Neural-network predictions for materials that may not exist (not calculations):

ML-r2SCAN+rVV10 gives In12Bi3Sb (space group P4/mmm, #123) an imaginary part of the relative permittivity at 633 nm of 22.5.

ML-r2SCAN meta-GGA predicts that Ca3WNp2C6 (space group C2/m, #12) has an atomisation energy per atom of 6.00 eV per atom.

ML-r2SCAN meta-GGA gives Al5Cu20Si3 (space group C2/m, #12) an Im ε_inter at ħω = 2 eV of 12.6.

ML-r2SCAN meta-GGA gives Ir9S17 (space group P31, #144) an atomisation energy per atom of 4.87 eV per atom.